Learned estimates of DFT results for real and hypothetical materials:

Calculations on cubic CsPbCl3(110) grown on fluorite CaF2(111), coincidence cell 3 with ML-r²SCAN+rVV10 (remark: this method failed a lab check) yield a work of separation of 0.33 J/m². Calculations on Si-C-H glass (24 at.% C and 11 at.% H, balance Si, ρ = 2.254 g/cm³) with ML-r²SCAN+rVV10 (remark: a learned potential made the glass) yield a Young's modulus of 123 GPa.